Predictions of a model fitted to DFT (not calculations):

Formula  Symmetry  Theory  Remark  Result
tetragonal KBaPtNb₄O₉  P4̄m2  ML-r2SCAN  -  modulus of elasticity in shear 103 GPa
amorphous Sr42Ge25C19P14 oxide  -  ML-r²SCAN+rVV10  a learned potential made the glass  E_form -2.6 eV per atom